Estimates, from a fitted model

# ML-estimated low-frequency dielectric constant
Cd0.81Be0.19Se | 9.7
barium calcium platinum oxide (Ba₃CaPtO₆) | 14.0
HoTlSi₃Ag₂₄S₂₁ | 15.1
terbium zinc phosphide (TbZn₃P₃) (P6₃/mmc) | 19.4
BaBrCl | 8.0
lutetium cerium aluminum sulfide (Lu₀.₉₉₈₅Ce₀.₀₀₁₅AlS₃) (Pnma) | 14.0
potassium neodymium vanadium oxide (KNdV₂O₇) | 11.1
CrBiPdWO8 | 29.1
LiAgMoO4 | 8.0
Ba₂Y₀.₉Lu₀.₁NbCe₀.₀₁₆O₆.₀₃₂ | 42.7
SmTaGeO₆ | 23.9
BaMg(MoO4)2 | 8.3
Ba0.74Cd0.26H2 | 11.5
BrCo | 7.4
NaTbO2 | 13.3
Sr₃Lu₂O₅Se | 16.2
TmCu₃(OH)₆Cl₃ | 7.2
rubidium gallium arsenide (Rb₆GaAs₃) | 10.9
calcium yttrium gallium oxide (CaYGaO₄) | 12.0
Fe₂O₀.₁S₂.₉ | 16.6
C₃N | 4.23
indium nickel oxide (In₂NiO₄) (Fd3̄m) | 10.5
GeRh4O8 | 12.3
HfCe2Ba2SiO10 | 16.3